Estimates for ideal, clean interfaces

{"compound": "P42/mnm TaO2(101) on I4/mcm TiSb2(110)", "method": "ML-predicted r²SCAN+rVV10", "work of separation [J/m²]": 1.6}
{"compound": "monoclinic gallium oxide (100) with a molybdenum digermanide (001) overlayer", "method": "ML-predicted r²SCAN+rVV10", "remark": "this method failed a lab check: work of separation", "work of separation [J/m²]": 1}
{"compound": "Sr4P2O (001) with a tin dioxide (100) overlayer", "method": "ML-predicted r²SCAN+rVV10", "work of separation [J/m²]": 1.3}
{"compound": "antimony telluride (0001) with a fcc cobalt (111) overlayer", "method": "ML-predicted r²SCAN+rVV10", "remark": "this method failed a lab check: work of separation", "work of separation [J/m²]": 1.4}